| compound | space group | system | functional | remark | result |
|---|---|---|---|---|---|
| amorphous Hf56Si39Ti5 oxide | - | - | ML-r2SCAN with HSE06's shift | a learned potential made the glass; this method failed a lab check | estimated Tauc gap energy E_T 4.76 eV |
| ZnLuCsTe3 | Cmcm, orthorhombic | (010) facet | ML-r2SCAN+rVV10 | - | ionisation energy 2.63 eV |
| amorphous SiO2/HfO2 with an oxide layer of 50% Ag and 50% Sr, at 10.9×10¹⁴ cations/cm² | - | - | ML-r²SCAN | a learned potential made the glass; this method failed a lab check; the HfO2 is largely crystalline | ΔV_th -1.169 V |
| interface of β-AlGaO3 with β-AlIn0.5Ga0.5O3, strained to β-In0.25Ga1.75O3 (010) | - | - | an ML model of a dielectric-dependent hybrid with spin–orbit coupling | this method failed a lab check | valence band lineup (β-AlGaO3 measured from β-AlIn0.5Ga0.5O3) 0.08 eV |
| CsH2SbO4 | Fdd2, orthorhombic | - | ML-r²SCAN | - | static dielectric constant ε_0 6.37 |
| GaAlP2 | R3m, rhombohedral | vacant P site (Va(P)) | ML-r2SCAN with HSE06 band edges | further charges may be stable | (+1/0) defect level above the top of the valence band 1.28 eV |
| Ca2CdSi3Pt4 | P2_1/c, monoclinic | neutral vacant Pt site (Va(Pt)), under platinum-rich conditions | ML-r²SCAN | - | formation energy 1.95 eV |
| As in Ru at 700 K | - | - | ML-r²SCAN | - | ΔG_seg (bulk → GB) -0.94 eV |